ML estimates for possibly hypothetical materials (not first-principles results):

compound & space group & theory & intraband plasma frequency [eV] \\
\hline
Ca$_2$Rh$_3$ZnGa$_4$ & No. 115 & ML-r²SCAN & 4.5 \\
SrMg$_5$ScZn$_2$ & No. 8 & ML-r²SCAN & 3.7 \\
CoGe$_{13}$Si$_{17}$P & No. 6 & ML-r²SCAN & 1.0 \\
HfRh$_4$Ag & No. 216 & ML-r²SCAN & 4.8 \\
ScZrGe$_2$ & No. 63 & ML-r²SCAN & 3.1 \\
ZrZnGe & No. 139 & ML-r²SCAN & 4.1 \\
VRhPdAu & No. 119 & ML-r²SCAN & 3.9 \\
Pt$_2$NiGe & No. 69 & ML-r²SCAN & 1.8 \\
Sc$_3$NbAl$_4$GaFe & No. 99 & ML-r²SCAN & 2.8 \\
Mg$_4$RuIrAs$_2$ & No. 187 & ML-r²SCAN & 4.4 \\
Mg$_7$Zn$_2$Fe$_9$Ag$_5$ & No. 10 & ML-r²SCAN & 4.4 \\
Hf5ZnIn4 & Immm & ML-r²SCAN & 4.2 \\
MgTi3Si8Ir8 & C2/m & ML-r²SCAN & 2.2 \\
HfNiIrCr & Pmn21 & ML-r²SCAN & 2.3 \\
FeRh$_6$In$_3$ & No. 11 & ML-r²SCAN & 2.7 \\
SrTe$_2$Al$_3$ & No. 9 & ML-r²SCAN & 2.1 \\
TaAgRhPt & No. 47 & ML-r²SCAN & 4.7 \\
Ta3Pt8Ag & R3m & ML-r²SCAN & 3.2 \\
PbHf2O2 & I4/mmm & ML-r²SCAN & 4.5 \\
Ta$_4$GeC$_2$Bi & No. 187 & ML-r²SCAN & 4.9 \\
Ho$_7$As$_4$SeS$_{10}$ & No. 47 & ML-r²SCAN+rVV10 & 4.0 \\
RuNb$_2$Si$_6$ & No. 21 & ML-r²SCAN & 1.9 \\
Ag$_4$Mn$_3$Te$_8$ & No. 166 & ML-r²SCAN+rVV10 & 3.2 \\
ScTiSnN & No. 186 & ML-r²SCAN & 4.5 \\